Machine-learning estimates, not calculations

Calculations on O occupying one C site with a single Lu atom replacing C as its nearest neighbour in zinc-blende SiC with ML-predicted HSE06 yield a pair binding energy at total charge +2 of 1.18 eV.
Calculations on an Al atom occupying a Hf site next to Li replacing a Zr atom in HfZrO4 [Pc] (an ordered alloy) with ML-HSE06 yield a binding energy (positive if they attract) (Fermi level at mid-gap) of -0.11 eV.
Calculations on an extra, interstitial Cu atom beside a Cr interstitial in monoclinic HfO2 [P21/c] with ML-HSE06 yield a binding energy with the Fermi level at the conduction band's bottom of 0.35 eV.
With ML-HSE06, we obtain for a Mn_i interstitial beside S at an O site in alpha-Al2O3 [R-3c] an energy lowering upon pairing, S_O(0) + Mn_i(-1) → S_O–Mn_i(-1) of 0.49 eV.
Calculations on the nearest-neighbour configuration of W substituting for Al and a single Al vacancy in wurtzite AlN with ML-HSE06 yield a binding energy (positive if they attract) (between neutral defects) of 5.48 eV.
Calculations on bismuth replacing a silicon atom paired with lutetium replacing a silicon atom in silicon with ML-HSE06 yield a pair binding energy for a Fermi level at the valence band's top of 0.28 eV.
Calculations on the Be_i defect paired with Hf substituting for Ti at nearest-neighbour distance in rutile TiO2 [P42/mnm] with estimated HSE06 yield a binding energy (positive if they attract) (between neutral defects) of -0.08 eV.
Calculations on indium in place of one boron atom beside an arsenic atom occupying a boron site in cubic BAs [F-43m] with estimated HSE06 yield a pair binding energy at total charge +2 of -0.05 eV.